Properties predicted by machine learning for materials that may not exist (not first-principles results):

We ran ML-r2SCAN+rVV10 on ZrCaPo3 (space group Pnma, orthorhombic) and found that its formation enthalpy is -1.04 eV per atom.
We ran ML-DFT-r2SCAN on Ru15Ga2AlHf12(11-1) (space group P2_1/c, monoclinic) and found that its surface energy per unit area is 2.74 J/m2.
When Ni5Fe(113) (space group Amm2, orthorhombic) is calculated with ML-DFT-r2SCAN, the surface energy per unit area is 2.25 J/m2.
We ran ML-RPBE on the (010) surface of YPdGa2 (space group Cmcm) and found that its sulfur adsorption energy calculated with the RPBE functional is -2.00 eV.
We ran ML-DFT-r2SCAN on the interface between Ta5Si3 and ZnO(10-10) and found that its γ_int is 1.25 J/m2.
We ran ML-r2SCAN+rVV10 with HSE06 band edges on cubic YNiBi(100) deposited on cubic Rb2SnCl6(111), coincidence cell 2 and found that its barrier height for holes going from YNiBi to Rb2SnCl6 is 3.91 eV.
We ran ML-r2SCAN+rVV10 with HSE06 band edges on I4/mmm ZrH2(112) on F-43m AlAs(110) (remark: this method failed a lab check) and found that its n-SBH is 0.81 eV.
We ran an ML model of a learned potential on glassy Ge20As18S62 and found that its dens. is 2.69 g/cm3.
We ran ML-DFT-r2SCAN on PtLaSiH (space group P4/nmm, tetragonal) and found that its shear modulus G is 52 GPa.
When the LiTaO3(11−20)/CuPd(110) interface is calculated with ML-r2SCAN+rVV10 with HSE06 band edges, the n-SBH is 1.70 eV.
We ran ML-r2SCAN+rVV10 on Cd3Sc8CaTe16 (space group Pnnm, orthorhombic) (remark: without LO-TO splitting) and found that its highest-frequency Γ mode without LO–TO splitting is 261 cm-1.
We ran ML-r2SCAN with HSE06 band edges on the interface between ErAs and c-BN(110) (remark: this method failed a lab check; 4f levels left out) and found that its n-SBH is 2.60 eV.
When the In0.3125Al0.125Ga0.5625N–ZnO heterointerface, strained to ZnO (0001) is calculated with ML-HSE06 + SOC (remark: this method failed a lab check), the barrier height for holes going from In0.3125Al0.125Ga0.5625N to ZnO is 0.15 eV.
We ran ML-DFT-r2SCAN on MnCuS2(20-1) (space group C2/m, monoclinic) and found that its work function Φ is 5.35 eV.
When Ba3H2Si2P (space group P2_1/m, monoclinic) is calculated with ML-r2SCAN+rVV10, the shear modulus G is 18.7 GPa.
We ran ML-DFT-r2SCAN on the interface between Ni3Si and InAlAs2(001) and found that its γ_int is 1.27 J/m2.
When Pna21 CdP2(110) on Pnma SrCaSn(001) is calculated with ML-r2SCAN+rVV10 with HSE06 band edges, the barrier height for holes going from CdP2 to SrCaSn is -1.17 eV.
We ran ML-r2SCAN with HSE06's shift on amorphous Ga53Ba47 oxide (remark: a learned potential made the glass; this method failed a lab check) and found that its estimated band gap energy by the Tauc method is 4.01 eV.
We ran ML-DFT-HSE06 on dipotassium hexafluorozirconate (space group Cmcm, orthorhombic) and found that its formation enthalpy is -3.58 eV per atom.
We ran ML-r2SCAN, quasi-harmonic to first order on CdAg23Ba6 (space group Fm-3m, cubic) and found that its mean linear thermal expansion coefficient at 300 K from r2SCAN is 20.4 ppm/°C.
We ran an ML model of a dielectric-dependent hybrid + SOC on the β-(AlxGa1−x)2O3 (x = 0.25)–β-AlxIn1−xGaO3 (x = 0.75) heterointerface, strained to β-AlLuO3 (−201) (remark: this method failed a lab check) and found that its barrier height for electrons going from β-Al0.5Ga1.5O3 to β-Al0.75In0.25GaO3 is 0.15 eV.
When monazite-type LaVO4(001) deposited on tetragonal AcOBr(001) is calculated with ML-r2SCAN+rVV10 with HSE06 band edges, the barrier height for holes going from LaVO4 to AcOBr is -1.10 eV.
When Ge-site As in sodium orthogermanate (space group P-1, triclinic) is calculated with ML-DFT-HSE06 (remark: further charges may be stable), the (+/0) thermodynamic transition level above the valence band edge is 3.76 eV.
We ran ML-DFT-HSE06 on interstitial H in HgIn4As4Se (space group R3m) (remark: further charges may be stable) and found that its (+/0) thermodynamic transition level above the valence band edge is 0.30 eV.
We ran ML-r2SCAN+rVV10 with HSE06 band edges on the Ta2O5(111)/Ni(001) interface and found that its n-SBH is 1.11 eV.
We ran ML-DFT-r2SCAN on glassy Mg0.55Si0.45O0.786N0.442 (remark: a learned potential made the glass) and found that its formation energy per atom (ΔEf) is -2.22 eV per atom.
We ran ML-DFT-r2SCAN on melt-quenched amorphous Co70B21Ti9 (remark: a learned potential made the glass) and found that its formation energy per atom (E_form) is -0.06 eV per atom.
We ran ML-DFT-r2SCAN on Cd9Sr2P6Se2O32 (space group P2_1, monoclinic) and found that its estimated band gap is 3.42 eV.
When CoAgPo4 (space group Pmm2, orthorhombic) is calculated with ML-DFT-r2SCAN, the bare plasma frequency ωpl is 3.15 eV.
When the Ti2CCl2/1L GaTe junction is calculated with ML-r2SCAN+rVV10, the ideal work of separation (unrelaxed) is 0.21 J/m2.
We ran ML-DFT-r2SCAN on Ba9Sr8Ag8Ge18Rh12(0001) (space group P-3m1, trigonal) and found that its surface energy per unit area is 0.47 J/m2.
We ran ML-DFT-r2SCAN on a neutral vacant Au site in AuMn2 (space group Cmcm, orthorhombic) (Au-rich conditions) and found that its E_f is 1.88 eV.